| Compound | Method | Remark | Interface separation energy [J m-2] |
|---|---|---|---|
| Nb3Al2C(110)/SiO2(001) [P41212] interface | ML-r2SCAN+rVV10 | this method failed a lab check | 2.5 |
| Cmcm NbB(010) on P-1 In4Sn3O12(001) | ML-r2SCAN+rVV10 | this method failed a lab check | 3.7 |
| Ba2Bi2O5(10-1)/P(010) interface | ML-r2SCAN+rVV10 | this method failed a lab check | 0.3 |
| Pm-3m BaMoO3(100) on I4/mmm Cs2HgO2(001) | ML-r2SCAN+rVV10 | this method failed a lab check | 1.4 |
| R3m GeTe(11-20) on F-43m ScNiSb(110) | ML-r2SCAN+rVV10 | this method failed a lab check | 1.6 |
| SrTe(100)/LaRh(001) interface | ML-r2SCAN+rVV10 | this method failed a lab check | 1.1 |
| PrB6(111)/AlInP2(112) [zincblende (110)] interface | ML-r2SCAN+rVV10 | this method failed a lab check | 0.9 |
| TiTe2(0001)/KAlF4(001) interface | ML-r2SCAN+rVV10 | this method failed a lab check | 0.2 |
| PtSi(101)/SrBi2O4(100) interface | ML-r2SCAN+rVV10 | this method failed a lab check | 0.8 |
| PtSn(10-11)/RbF(100) interface | ML-r2SCAN+rVV10 | this method failed a lab check | 0.5 |
| F-43m ZnS(100) on Fm-3m Xe(100) | ML-r2SCAN+rVV10 | this method failed a lab check | 0.2 |
| InGaN2(100) [wurtzite (11-20)]/CuGaSe2(101) interface | ML-r2SCAN+rVV10 | this method failed a lab check | 1.0 |
| Pt(111)/CoSi(100) interface, lattice match 4 | ML-r2SCAN+rVV10 | this method failed a lab check | 4.0 |
| MoB2(10-14)/ErNiSb(110) interface | ML-r2SCAN+rVV10 | this method failed a lab check | 2.6 |
| AgInTe2(001)/HfSiS(001) interface | ML-r2SCAN+rVV10 | this method failed a lab check | 0.3 |
| LiF(100)/TaN(10-10) [P-6m2] interface, lattice match 4 | ML-r2SCAN+rVV10 | this method failed a lab check | 0.6 |